At the ML-DFT-HSE06 level, In2Li2S6Si in Cc, #9 shows an estimated band-gap energy of 3.30 eV.

According to ML-DFT-HSE06, Cl6ZnZr in P-31c, #163 has an estimated band-gap energy of 4.65 eV.